ML estimates for materials that may not exist (not simulated directly).

Zn2CuUO6 [Cmc21] by ML-r2SCAN shifted to the HSE06 gap -> long-wavelength birefringence 0.143
GeHfZr [Pnma] by ML-r2SCAN meta-GGA -> density of states at the Fermi level 0.659 per eV per atom
BaCoGaSbSrZn [R-3m] by ML-r2SCAN+rVV10 -> ρλ along the most favorable axis 34.3 ×10⁻¹⁶ Ω m²
SrIr4O8 [P-1] by ML-r2SCAN+U and HSE06 -> optical birefringence 1.099